melt-quenched amorphous tantalum-gallium-selenium-sulfur (26 at.% Ta, 9 at.% Ga, 53 at.% Se and 12 at.% S); ML-r²SCAN with HSE06's shift (remark: a learned potential made the glass; this method failed a lab check); estimated Eg (Tauc): 1.9 eV
amorphous Ba35B35Si30 oxynitride with 39% N; ML-r²SCAN with HSE06's shift (remark: a learned potential made the glass; this method failed a lab check); estimated Eg (Tauc): 4.4 eV
melt-quenched amorphous arsenic-antimony-tellurium-selenium (13 at.% As, 11 at.% Sb, 69 at.% Te and 7 at.% Se); ML-r²SCAN with HSE06's shift (remark: a learned potential made the glass; this method failed a lab check); estimated Eg (Tauc): 0.6 eV
amorphous indium-antimony (78 at.% In and 22 at.% Sb); ML-r²SCAN with HSE06's shift (remark: a learned potential made the glass; this method failed a lab check); estimated Eg (Tauc): 0.6 eV
melt-quenched amorphous (Ti0.56Si0.44)O2; ML-r²SCAN with HSE06's shift (remark: a learned potential made the glass; this method failed a lab check); estimated Eg (Tauc): 4.4 eV
amorphous Hf47La38Si15 oxynitride with 26% N; ML-r²SCAN with HSE06's shift (remark: a learned potential made the glass; this method failed a lab check); estimated Eg (Tauc): 3.9 eV
melt-quenched amorphous Y-doped SiO2 (15 cation % Y); ML-r²SCAN with HSE06's shift (remark: a learned potential made the glass; this method failed a lab check); estimated Eg (Tauc): 6.7 eV
amorphous Si70Ti16Mg8Cu6 oxide; ML-r²SCAN with HSE06's shift (remark: a learned potential made the glass; this method failed a lab check); estimated Eg (Tauc): 4.6 eV
amorphous Hf59Si36Ti5 oxynitride with 6% N; ML-r²SCAN with HSE06's shift (remark: a learned potential made the glass; this method failed a lab check); estimated Eg (Tauc): 4.3 eV
amorphous Ta67P22Si11 oxide; ML-r²SCAN with HSE06's shift (remark: a learned potential made the glass; this method failed a lab check); estimated Eg (Tauc): 4.8 eV
amorphous Si68Zr16S16 oxide; ML-r²SCAN with HSE06's shift (remark: a learned potential made the glass; this method failed a lab check); estimated Eg (Tauc): 6.0 eV
melt-quenched amorphous germanium-tellurium (62 at.% Ge and 38 at.% Te); ML-r²SCAN with HSE06's shift (remark: a learned potential made the glass; this method failed a lab check); estimated Eg (Tauc): 0.3 eV
melt-quenched amorphous (Al0.6La0.28B0.12)2O3; ML-r²SCAN with HSE06's shift (remark: a learned potential made the glass; this method failed a lab check); estimated Eg (Tauc): 6.1 eV
amorphous Cr53Bi32Te15 oxide; ML-r²SCAN with HSE06's shift (remark: a learned potential made the glass; this method failed a lab check); estimated Eg (Tauc): 3.6 eV
melt-quenched amorphous silicon-arsenic-tellurium (37 at.% Si, 17 at.% As and 46 at.% Te); ML-r²SCAN with HSE06's shift (remark: a learned potential made the glass; this method failed a lab check); estimated Eg (Tauc): 1.1 eV
amorphous Nb54La41Hf5 oxide; ML-r²SCAN with HSE06's shift (remark: a learned potential made the glass; this method failed a lab check); estimated Eg (Tauc): 4.5 eV
amorphous Te48Sn20Se32; ML-r²SCAN with HSE06's shift (remark: a learned potential made the glass; this method failed a lab check); estimated Eg (Tauc): 0.5 eV
melt-quenched amorphous Si-La-W-O (cation ratio Si:La:W = 42:30:28); ML-r²SCAN with HSE06's shift (remark: a learned potential made the glass; this method failed a lab check); estimated Eg (Tauc): 4.6 eV
melt-quenched amorphous germanium-phosphorus-sulfur (53 at.% Ge, 30 at.% P and 17 at.% S); ML-r²SCAN with HSE06's shift (remark: a learned potential made the glass; this method failed a lab check); estimated Eg (Tauc): 0.5 eV
amorphous Ni57Si23La20 oxynitride with 35% N; ML-r²SCAN with HSE06's shift (remark: a learned potential made the glass; this method failed a lab check); estimated Eg (Tauc): 3.4 eV
melt-quenched amorphous Te-Ge-Ta-Nb-O (cation ratio Te:Ge:Ta:Nb = 38:28:24:10); ML-r²SCAN with HSE06's shift (remark: a learned potential made the glass; this method failed a lab check); estimated Eg (Tauc): 4.0 eV
melt-quenched amorphous (Sn0.69Te0.31)O2; ML-r²SCAN with HSE06's shift (remark: a learned potential made the glass; this method failed a lab check); estimated Eg (Tauc): 2.8 eV
melt-quenched amorphous Zn-Ti-O (cation ratio Zn:Ti = 72:28); ML-r²SCAN with HSE06's shift (remark: a learned potential made the glass; this method failed a lab check); estimated Eg (Tauc): 3.7 eV
melt-quenched amorphous P18.8Hf14.2O50.3N16.8; ML-r²SCAN with HSE06's shift (remark: a learned potential made the glass; this method failed a lab check); estimated Eg (Tauc): 4.7 eV